1. tetragonal FeRh2P2 (I4/mmm, No. 139): ML-r²SCAN phonon cutoff frequency 457 cm⁻¹
2. monoclinic LiPdLaO4 (C2/c, No. 15): ML-r²SCAN phonon cutoff frequency 678 cm⁻¹
3. monoclinic Ba3BiS2O9 (P2, No. 3): ML-r²SCAN phonon cutoff frequency 1076 cm⁻¹
4. Zn2FeF6 (P42/mnm): ML-r²SCAN+U phonon cutoff frequency 522 cm⁻¹
5. orthorhombic Al4CdO7 (Cmcm, No. 63): ML-r²SCAN+U phonon cutoff frequency 1010 cm⁻¹
6. tetragonal Be3P2Se8 (P-4n2, No. 118): ML-r²SCAN phonon cutoff frequency 594 cm⁻¹
7. monoclinic Ba8Zn4Sb4AsN3 (P21/c, No. 14): ML-r²SCAN+rVV10 phonon cutoff frequency 596 cm⁻¹
8. tetragonal MnGe2S4 (P4/mmm, No. 123): ML-r²SCAN+rVV10 phonon cutoff frequency 357 cm⁻¹
9. monoclinic Ba2MnZrTe5 (P21/c, No. 14): ML-r²SCAN+rVV10 phonon cutoff frequency 219 cm⁻¹
10. orthorhombic Ba4FeTaO8 (Cmmm, No. 65): ML-r²SCAN+U phonon cutoff frequency 733 cm⁻¹
11. cubic CdAs2 (Pa-3, No. 205): ML-r²SCAN phonon cutoff frequency 254 cm⁻¹
12. rhombohedral BaSr2Si7P36Au14 (R-3, No. 148): ML-r²SCAN phonon cutoff frequency 527 cm⁻¹